A fitted model's guesses for materials that may not exist:

(001) monoclinic Na4PbGe2S6 surface (space group No. 5), from the bulk band edges / ML-r²SCAN / ionization energy 4.19 eV
(001) monoclinic BaSr(CO3)2 surface (space group No. 11), from the bulk band edges / ML-HSE06 / ionization energy 6.53 eV
(100) monoclinic C6H12CaMnS12 surface (space group No. 15), from the bulk band edges / ML-r²SCAN+U+rVV10 / ionization energy 5.16 eV
(100) orthorhombic Ba4MgGa2Se6F4 surface (space group No. 64), from the bulk band edges / ML-HSE06 / ionization energy 5.59 eV
CdGa4As4Te (space group P2/m), (31-1) surface, from the bulk band edges / ML-r²SCAN / ionization energy 4.92 eV
La2GaScO6 (space group P21/c), (010) surface, from the bulk band edges / ML-HSE06 / ionization energy 7.13 eV
Ga4Sb3As (space group Pmn21), (110) surface, from the bulk band edges / ML-HSE06 / ionization energy 4.78 eV
(100) tetragonal CrVWO6 surface (space group No. 113), from the bulk band edges / ML-r²SCAN+U / ionization energy 6.45 eV
(001) orthorhombic Ca2LaNb3O11 surface (space group No. 71), from the bulk band edges / ML-HSE06 / ionization energy 7.90 eV
(110) orthorhombic Ba3ZnRu2O9 surface (space group No. 63), from the bulk band edges / ML-r²SCAN+U / ionization energy 4.49 eV
SnNb2O6 (space group C2/c), (100) surface, from the bulk band edges / ML-HSE06 / ionization energy 5.52 eV
CdGa4As4S (space group R3m), (11-20) surface, from the bulk band edges / ML-HSE06 / ionization energy 5.34 eV